Estimates, from a fitted model

# ML-estimated lattice parameter c [Angstrom]; ML-estimated coefficient of thermal conductivity [W/(m K)]; ML-estimated Debye characteristic temperature [K]; ML-estimated atomic volume [Å³]
Ce₅Sb₃I (#193) = 7.83 0.98 180 30.8
BaY0.4Gd0.6Mn2O5 (P4/nmm) = 9.08 2.29 400 13.16
Ti₁.₅₀₇₂La₃.₅₁₆₈Si₂.₄₄Al₀.₅₃₆ (#193) = 6.66 1.35 280 25.0
La₀.₂₄Gd₀.₇₆ (#166) = 13.70 6.6 160 34.0
AgPtF₆ (#148) = 12.26 1.85 190 13.48
CsHf₃Br₃Cl₄ (#159) = 15.68 1.10 160 27.3
TbB₀.₄Ti₁.₆ (#191) = 6.79 5.6 290 20.3
La₂InSn₁₆ (#160) = 17.94 14.5 190 27.6
Ti₂Ni₂SiSb (#122) = 9.41 5.7 440 15.50
Sc₂SbO₂ (#139) = 13.57 19.6 320 16.59
In₂LaPd₅ (#139) = 14.30 24.3 240 18.15
SmMn₂Si₁.₇₁Ge₀.₂₉ (#139) = 11.91 6.0 430 16.74
RePI₄ (#79) = 9.88 1.14 110 35.6
AsH3PbC2O3 (R-3) = 9.51 1.45 210 13.41
K₀.₆Na₁.₄MgC₂O₆ (#166) = 19.42 2.42 500 11.18
GdGa₃Pt (#107) = 10.80 20.3 250 18.60